Surrogate-model predictions

At the surrogate r2SCAN+rVV10 level, MoB (001) on Pd (100) shows a work of separation of 4.28 J/m².
At the surrogate r2SCAN+rVV10 level, Pm-3m ZrRh3(111) on Fm-3m Co2MnSn(111) shows a work of separation of 4.32 J/m².
According to surrogate r2SCAN+rVV10, Pca21 ZrO2(100) on C2/c LiTa3O8(110) has a work of separation of 1.03 J/m².
According to surrogate r2SCAN+rVV10, Pd (111) on KErS₂ (0001) (remark: this method failed a lab check: work of separation) has a work of separation of 0.52 J/m².
At the surrogate r2SCAN+rVV10 level, R-3m PdCoO2(01-12) on Pna21 BiInO3(010) (remark: this method failed a lab check: work of separation) shows a work of separation of 1.93 J/m².
According to surrogate r2SCAN+rVV10, ZrTe (10-11) on Ca₂Al₂O₅ (010) (remark: this method failed a lab check: work of separation) has a work of separation of 1.62 J/m².
At the surrogate r2SCAN+rVV10 level, Cmce Ga(111) on I4/mcm CsN3(110) (remark: this method failed a lab check: work of separation) shows a work of separation of 0.24 J/m².
At the surrogate r2SCAN+rVV10 level, Cu (110) on PbSe (111) (remark: this method failed a lab check: work of separation) shows a work of separation of 1.26 J/m².
At the surrogate r2SCAN+rVV10 level, Bi₂Ir₂O₇ (110) on Ta₂Te₃ (20-1) shows a work of separation of 0.81 J/m².
According to surrogate r2SCAN+rVV10, Ca (111) on a Pb-terminated PbTiO₃ (100) substrate (remark: this method failed a lab check: a work of adhesion's change between two substrates) has a work of separation of 0.97 J/m².
According to surrogate r2SCAN+rVV10, Li (110) on Cu₃Al (001) has a work of separation of 2.02 J/m².
According to surrogate r2SCAN+rVV10, SrBr₂ (100) on Tl₂PtCl₆ (111) has a work of separation of 0.42 J/m².